Predictions of a model fitted to DFT for known or invented materials:

| Formula | Symmetry | Case | Theory | Remark | Result |
|---|---|---|---|---|---|
| ZrNF | #166 | T/K = 300 | ML-r²SCAN+rVV10 | - | isotopically pure lattice thermal conductivity 8.8 W/(m K) |
| gallium-germanium-tellurium-selenium glass (11 at.% Ga, 20 at.% Ge, 26 at.% Te and 43 at.% Se) | - | - | ML-r²SCAN+D3 | a learned potential made the glass | estimated gap without tail states 1.27 eV |
| Ba8ScRh7F40 | #2 | - | ML-PBEsol+U | - | electronic permittivity 3.09 |
| Pd(NO3)2 | #14 | F-for-O substitution | ML-r²SCAN+rVV10 with HSE06 band edges | further charges may be stable | transition level above valence band (0/-1) 2.08 eV |
| monolayer WSi2N4 on Rh(100) | - | - | ML-r²SCAN+rVV10 | - | unrelaxed work of separation 0.60 J/m² |
| Zn3Os | #123 | neutral Os vacancy defect, μ_Os at the Os-rich limit | ML-r²SCAN | - | defect formation energy 0.15 eV |
| Y2SnSe4 | #166 | - | ML-r²SCAN and r²SCAN+rVV10 | - | static permittivity 32.5 |
| MnZn2Ga2P4 | #8 | - | ML-r²SCAN | - | shear modulus 43.0 GPa |
| CsRb2I2Br | #139 | - | ML-HSE | - | electronic permittivity 2.63 |
| ZnIrTaO6(100) slab | #102 | - | ML-r²SCAN | - | ionization potential 6.64 eV |
| InGaAs2(110) contacted by Rh3Se8 | - | - | ML-r²SCAN with HSE06 band edges | this method failed a lab check | electron barrier -0.02 eV |
| Se2TeAs | P63/mmc | - | ML-r²SCAN | - | plasma frequency 5.83 eV |
| YCa2Si2(201) slab | #127 | - | ML-r²SCAN | - | work function 3.31 eV |
| TiY2Si(101) slab | #119 | - | ML-r²SCAN | - | surface energy 1.23 J/m² |
| CaAlO(BO3) | #5 | - | ML-r²SCAN | without LO-TO splitting | top optical phonon 1350 cm⁻¹ |
| Ti2RuO6 | #136 | - | ML-r²SCAN | - | electronic permittivity by r2SCAN 8.9 |
| germanium-tellurium-selenium glass (15 at.% Ge, 31 at.% Te and 54 at.% Se) | - | - | ML-r²SCAN with HSE06's shift | a learned potential made the glass; this method failed a lab check | estimated Tauc gap 1.09 eV |
| GeSiS3 | P21/c | Ir on S's site | ML-HSE | further charges may be stable | transition level above valence band (+1/0) 0.75 eV |
| Al8As7P | F-43m | Al migration by the interstitial mechanism, charge: 3, path: the easiest | ML-HSE06 on a learned potential's paths | - | migration barrier 1.34 eV |
| MoSi2(110)/ML PdS2 junction | - | - | ML-r²SCAN+rVV10 with HSE06 band edges | this method failed a lab check | electron barrier 0.67 eV |
| Fd-3m Gd2Sn2O7(110) on P4/nmm AgLaOS(102), fit 3 | - | - | ML-r²SCAN+rVV10 with HSE06 band edges | 4f levels left out | valence offset (film less substrate) -2.01 eV |
| Cu4In | #87 | - | ML-r²SCAN, quasi-harmonic to first order | - | mean linear thermal expansion at 300 K by r2SCAN 18.4 10⁻⁶/K |
| ZrSe2I2 | #12 | - | ML-r²SCAN+rVV10 | - | mean electron mass 1.45 electron masses |
| crystalline PdTaN2 on amorphous ZrO2 | - | - | ML-r²SCAN | a learned potential made the glass; this method failed a lab check | effective work function 4.16 eV |